Compound, Space group, Case, Functional, E_vac − E_VBM [eV]
CaAl2P2O7, R32, "(0001) surface, from the bulk band edges", ML-HSE06 hybrid DFT, 5.7
CuInHfS3, P21/m, "(010) surface, from the bulk band edges", ML-r2SCAN+rVV10, 4.7
Y2FeAlO6, P-1, "(010) surface, from the bulk band edges", ML-r2SCAN+U, 6.1
Y2Cu(CrO4)2(TeO3)2, P-1, "(01-1) surface, from the bulk band edges", ML-HSE06 hybrid DFT, 7.8